Ni4Cu3Br12 (space group #204) was studied in ML-r2SCAN, where its longitudinal sound speed equals 3.32 km/s. Within ML-r2SCAN, Pt3AlP5 (space group C2/c) is found to have a longitudinal sound speed of 5.58 km/s. Y2SiGeMo2Ir2 (space group #38) was studied in ML-r2SCAN, where its longitudinal sound speed equals 5.18 km/s. Within ML-r2SCAN+rVV10, CsTeSe3 (space group #14) is found to have a longitudinal sound speed of 2.57 km/s. Within ML-r2SCAN, Ni3Ca (space group #194) is found to have a longitudinal sound speed of 5.33 km/s. Within ML-r2SCAN, Pt4CaB (space group #191) is found to have a longitudinal sound speed of 4.25 km/s. Within ML-r2SCAN, Al3RuRhYZr3 (space group #174) is found to have a longitudinal sound speed of 5.59 km/s. NiCuTe3Se (space group #10) was studied in ML-r2SCAN, where its longitudinal sound speed equals 3.24 km/s. Within ML-r2SCAN, AlZnCuCa (space group #160) is found to have a longitudinal sound speed of 5.06 km/s. Zn4AgPt3Ba2 (space group #115) was studied in ML-r2SCAN, where its longitudinal sound speed equals 3.28 km/s. Within ML-r2SCAN, Mg8MnB8Pd3Rh20 (space group #2) is found to have a longitudinal sound speed of 5.91 km/s. Within ML-r2SCAN, Y5BaZn4 (space group P4/mmm) is found to have a longitudinal sound speed of 3.97 km/s. Within ML-r2SCAN, Au5MgAs (space group #123) is found to have a longitudinal sound speed of 3.23 km/s. Within ML-r2SCAN, ZrNb3C2Te2 (space group #156) is found to have a longitudinal sound speed of 5.83 km/s. Ir9Ni5Ti3YbBa6 (space group #191) was studied in ML-r2SCAN, where its longitudinal sound speed equals 3.66 km/s. RhAl2 (space group I4/mcm) was studied in ML-r2SCAN, where its longitudinal sound speed equals 6.21 km/s.